A fitted model's guesses for materials that may not exist.

Ba4Zn3GeF16 [Aem2] by ML-HSE06 → estimated VBM–CBM gap 5.93 eV